Estimated by a model fitted to DFT

With surrogate r2SCAN+rVV10, we obtain for CoSi$_2$(110) (Fm$\bar{3}$m)/CaTiO$_3$(010) (Pnma) (remark: this method failed a lab check: work of separation) an ideal work of separation (W$_{sep}$) of 1.3 J m-2.
With surrogate r2SCAN+rVV10, we obtain for C2/m Hf2Te(100) on Fm-3m ScB12(110) an ideal work of separation (W$_{sep}$) of 2.86 J m-2.
With surrogate r2SCAN+rVV10, we obtain for LuIr$_2$(100) (Fd$\bar{3}$m)/InP(100) (F$\bar{4}$3m) (remark: this method failed a lab check: work of separation) an ideal work of separation (W$_{sep}$) of 3.25 J m-2.
Calculations on NdHg(100) (Pm$\bar{3}$m)/ZrO$_2$(100) (P4$_2$/nmc) with surrogate r2SCAN+rVV10 (remark: this method failed a lab check: work of separation) yield an ideal work of separation (W$_{sep}$) of 1.67 J m-2.
With surrogate r2SCAN+rVV10, we obtain for PtGe(101) (Pnma)/Pd(110) (Fm$\bar{3}$m) an ideal work of separation (W$_{sep}$) of 3.78 J m-2.
Calculations on NaBr(100) (Fm$\bar{3}$m)/LiF(100) (Fm$\bar{3}$m) with surrogate r2SCAN+rVV10 yield an ideal work of separation (W$_{sep}$) of 0.23 J m-2.
With surrogate r2SCAN+rVV10, we obtain for SrMg(111) (Pm$\bar{3}$m)/ZnSe(110) (F$\bar{4}$3m) (remark: this method failed a lab check: work of separation) an ideal work of separation (W$_{sep}$) of 1.23 J m-2.
Calculations on TaGe$_2$(10$\bar{1}$0) (P6$_2$22)/Te$_3$SeO$_8$(001) (P$\bar{1}$) with surrogate r2SCAN+rVV10 (remark: this method failed a lab check: work of separation) yield an ideal work of separation (W$_{sep}$) of 1.3 J m-2.
Calculations on Ti$_2$AlC(0001) (P6$_3$/mmc)/RuP$_2$(001) (Pnnm) with surrogate r2SCAN+rVV10 (remark: this method failed a lab check: work of separation) yield an ideal work of separation (W$_{sep}$) of 4.96 J m-2.
Calculations on Hf$_3$Si$_2$(100) (P4/mbm)/HgPo(100) (Fm$\bar{3}$m) with surrogate r2SCAN+rVV10 yield an ideal work of separation (W$_{sep}$) of 2.27 J m-2.
With surrogate r2SCAN+rVV10, we obtain for Fd-3m NdMg2(110) on P42/mnm GeO2(110) (remark: this method failed a lab check: work of separation) an ideal work of separation (W$_{sep}$) of 2.75 J m-2.
Calculations on Mg(0001) (P6$_3$/mmc)/Sr$_2$TiO$_4$(110) (I4/mmm) with surrogate r2SCAN+rVV10 (remark: this method failed a lab check: work of separation) yield an ideal work of separation (W$_{sep}$) of 0.82 J m-2.